Estimated by a model fitted to DFT

Formula & Case & Functional & Remark & Result \\
\hline
hexagonal BN & B vacancy next to F on the N sublattice & ML-predicted HSE06 & shallow levels aren't counted & transition level below conduction band (-1/-2) 0.92 eV \\
cubic Sc2O3 & interstitial H next to substitutional W on the Sc site & ML-predicted HSE06 & shallow levels aren't counted & charge transition level (0/-1) below the conduction band minimum 0.77 eV \\